Estimated by a model fitted to DFT

* 4H-SiC, Sr on C's site next to interstitial H: ML-HSE06 binding energy (positive if they attract) (Sr_C(+1) + H_i(+1) → Sr_C–H_i(+2)) 1.34 eV
* La2O3 in P-3m1, Br_int in charge state +1, hexagonal: estimated HSE06 migration barrier 1.11 eV
* ZnSe in F-43m, W migration by the interstitial mechanism, zinc-blende, charge 0: ML-predicted r2SCAN migration barrier 1.14 eV
* HfZrO4 in Pc, Sc on Hf's site next to interstitial Na, an ordered alloy: ML-estimated HSE06 defect-pair binding energy for Sc_Hf(0) + Na_i(+1) → Sc_Hf–Na_i(+1) 0.24 eV
* wurtzite AlN, P on the Al sublattice next to the Sc_Al substitutional defect: ML-HSE06 complex binding energy for total charge -2 0.64 eV
* cubic Sc2O3 in Ia-3, complex of an extra F atom between lattice sites and the C-on-Sc substitution at nearest-neighbour separation: ML-estimated HSE06 binding energy (positive if they attract) (C_Sc(+1) + F_i(-1) → C_Sc–F_i(0)) 1.26 eV
* In0.5Ga0.5As, with In and Ga in alternate (001) planes (the real alloy is mostly random), complex of C substituting for In and a Na_In substitution: ML-estimated HSE06 Fermi-level-dependent binding energy at the valence band's top 0.81 eV
* diamond-cubic Ge in Fd-3m, nearest-neighbour configuration of P substituting for Ge and substitutional N on the Ge site: estimated HSE06 binding energy of the pair in charge state 0 1.1 eV
* 2H-MoS2 in P63/mmc, Li_Mo-Si_Mo pair: ML-estimated HSE06 (remark: shallow levels aren't counted) -1/-2 level relative to the VBM 0.63 eV
* ZrSiO4 in I41/amd, Mo on Si's site next to Mo on Zr's site: estimated HSE06 (remark: shallow levels aren't counted) location of ε(-1/-2) above the valence band edge 5.66 eV
* cubic diamond (C), nearest-neighbour configuration of substitutional B on the C site and a single Sb atom replacing C: ML-HSE06 pair binding energy at total charge 0 0.92 eV
* crystalline InGaZnO4, with Ga and Zn ordered in rows, vacancy left by a missing Zn atom paired with Si at a site normally held by Ga at nearest-neighbour distance: ML-HSE06 association energy for Si_Ga(+1) + v_Zn(-2) → Si_Ga–v_Zn(-1) 0.9 eV
* SnO in P4/nmm, Cr on interstitial sites in the +3 charge state, tetragonal: estimated r2SCAN migration enthalpy 1.01 eV
* polar orthorhombic HfO2, Ta substituting for Hf adjacent to a single Ag atom replacing Hf: ML-HSE06 (remark: shallow levels aren't counted) transition level above valence band (+1/0) 0.76 eV
* sapphire (Al2O3), boron substituting for aluminum paired with fluorine replacing an oxygen atom: ML-predicted HSE06 binding energy (positive if they attract) (B_Al(-2) + F_O(-1) → B_Al–F_O(-3)) 1.8 eV
* ZrO2 in P42/nmc, Ta_Zr bound to a nearest-neighbour Zr vacancy with charge -3, tetragonal: ML-estimated r2SCAN migration enthalpy 3.6 eV